ML estimates for materials that may not exist (not first-principles results):

When MoO$_{4}$Pd (C2/m) is calculated with ML-r²SCAN+U and HSE06, the static permittivity is 6.8.
When the interface of InGaSb (In fraction 0.5) with In$_{0.5}$Al$_{0.5}$As$_{0.5}$Sb$_{0.5}$ on a (001) InAs$_{0.6875}$Sb$_{0.3125}$ substrate is calculated with ML-HSE06 with spin–orbit coupling (remark: this method failed a lab check), the electron barrier from the first layer into the second is 0.10 eV.